Estimates, from a fitted model

# ML-estimated Vickers hardness [HV]; ML-estimated Debye temperature [K]; ML-estimated coefficient of thermal conductivity [W/(m K)]; ML-estimated shear modulus G [GPa]
ClPSi = 323 252 6.6 11.6
GePd3 (Pm-3n) = 362 294 4.25 54
Sr4GaC3 = 297 272 2.45 25.0
Te2Ir2La = 385 193 6.6 38.6
AgV2Se4 = 233 195 0.83 20.5
Re0.7Mo0.3C = 2416 610 35.0 244
Al3MoW3 = 961 420 17.3 125
Y2Sn2Se7 (Fd-3m) = 273 224 0.82 25.1